Estimated by a model fitted to DFT

compound	space group	system	theory	migration barrier [eV]
GaSb	F-43m	Ti migration by the interstitial mechanism, zinc-blende, charge +2	ML-estimated r²SCAN	1.23
zinc-blende boron arsenide	-	silver interstitial migration, neutral charge state	estimated r²SCAN	1.01
θ-aluminum oxide	-	lutetium interstitial migration, 3+ charge state	ML-HSE06	1.54